Estimates, from a fitted model

Columns: ML-estimated ΔH_f [eV/atom]; ML-estimated thermal conductivity [W/(m K)]; ML-estimated hardness [gigapascals]; ML-estimated bulk modulus [GPa]
RbIBr2 (Pnma, orthorhombic) | -1.1 0.464 0.41 9
SrGe3Cl14 | -1.4 0.74 1.0 12
TePt3 | -0.13 12.0 2.5 130
KHfMgF7 | -3.9 2.19 3.1 57
LiO4Tc | -1.7 2.77 2.4 28
VW3 | -0.07 127 6.4 280
In2Se0.66S2.34 | -0.72 1.69 2.0 42
Y25FeO39 | -3.9 7.5 9 150
Sr5S4 | -2.2 2.10 2.2 50
AlRuMo | -0.41 30.1 6.9 230
SbGeO4 | -1.7 6.1 9 77
Ba6FeSe4Sn6F19 | -2.8 1.00 1.8 37
Rb3ZnICl6 | -1.7 0.453 0.8 14
Si2Zn | 0.00 15.6 6.6 80
SiW (Fm-3m, cubic) | -0.08 24.8 12 260
K8SnTe6 | -1.1 0.76 0.73 15
ZrI0.0574Br2.8126 | -1.6 1.05 1.5 17
Dy3Ni7La2 | -0.41 11.9 4.0 80
MnCo10In2 | -0.03 19.4 3.6 150
GdRhO3 | -2.5 4.78 12 190
RbAgTe (Pnma) | -0.71 0.78 0.65 24
CsS3F13 | -1.9 0.84 0.78 7.0
Ge2N2S | -0.29 18.1 9 71
Sb6O5 | -1.1 2.12 2.8 44